# Surrogate-model predictions for possibly hypothetical materials

trigonal Cs3AcV2O8 (space group No. 164)
functional: ML-DFT-PBEsol
shear modulus: 15.6 GPa